## amorphous 37Al2O3–31.5HfO2–31.5SiO2 (mol%)
ML-r2SCAN+rVV10 results
remark: a learned potential made the glass
gravimetric density: 4.6 g/cm^3

## amorphous 43.6TiO2–35.2HfO2–12.7Al2O3–8.5Y2O3 (mol%)
ML-r2SCAN+rVV10 results
remark: a learned potential made the glass
gravimetric density: 5.8 g/cm^3

## amorphous Al85Mo8Ge7 oxide
ML-r2SCAN+rVV10 results
remark: a learned potential made the glass
gravimetric density: 3.6 g/cm^3

## amorphous Ta78Ba22 oxide
ML-r2SCAN+rVV10 results
remark: a learned potential made the glass
gravimetric density: 7.2 g/cm^3

## amorphous Hf49Si40Mo11 oxide
ML-r2SCAN+rVV10 results
remark: a learned potential made the glass
gravimetric density: 5.8 g/cm^3

## amorphous In28Ge8S64
ML-r2SCAN+rVV10 results
remark: a learned potential made the glass
gravimetric density: 4.0 g/cm^3

## amorphous 68.1Al2O3–31.9WO3 (mol%)
ML-r2SCAN+rVV10 results
remark: a learned potential made the glass
gravimetric density: 4.2 g/cm^3

## amorphous 52.8ZnO–25.8Ga2O3–21.4HfO2 (mol%)
ML-r2SCAN+rVV10 results
remark: a learned potential made the glass
gravimetric density: 6.2 g/cm^3

## amorphous Si84B10La6 oxynitride with 33% N
ML-r2SCAN+rVV10 results
remark: a learned potential made the glass
gravimetric density: 2.8 g/cm^3

## amorphous Hf0.86Al0.1Mg0.04O1.77N0.093
ML-r2SCAN+rVV10 results
remark: a learned potential made the glass
gravimetric density: 9.0 g/cm^3

## amorphous Hf46Si40Zr14 oxide
ML-r2SCAN+rVV10 results
remark: a learned potential made the glass
gravimetric density: 5.9 g/cm^3

## amorphous P13Al9Te78
ML-r2SCAN+rVV10 results
remark: a learned potential made the glass
gravimetric density: 5.2 g/cm^3

## amorphous Ge58As31Te11
ML-r2SCAN+rVV10 results
remark: a learned potential made the glass
gravimetric density: 5.2 g/cm^3

## amorphous 53.6SnO2–20.9In2O3–9.8Ga2O3–15.7ZnO (mol%)
ML-r2SCAN+rVV10 results
remark: a learned potential made the glass
gravimetric density: 6.5 g/cm^3

## amorphous 25.4Al2O3–50.7SiO2–23.9B2O3 (mol%)
ML-r2SCAN+rVV10 results
remark: a learned potential made the glass
gravimetric density: 2.3 g/cm^3

## amorphous B0.39Al0.31Si0.3O1.1N0.367
ML-r2SCAN+rVV10 results
remark: a learned potential made the glass
gravimetric density: 2.5 g/cm^3